Rough figures, taken from calculations and perturbed at random

We ran approximate HSE on the Si_Hf–N_O pair in monoclinic HfO₂ (remark: N_O–Si_Hf(+5) can rearrange into a lower defect; N_O–Si_Hf(+4) has rearranged away from the named sites) and found that its (+5/+4) transition level above the valence band is 0.24 eV.
When the complex formed by vanadium substituting for Si and B substituting for Si in 4H-SiC is calculated with approximate HSE, the acceptor ionization energy (0/-1) is 1.47 eV.
When Ca on Ga's site next to Sc on Ga's site in wurtzite GaN (P63mc) is calculated with approximate HSE, the acceptor ionization energy (0/-1) is 0.24 eV.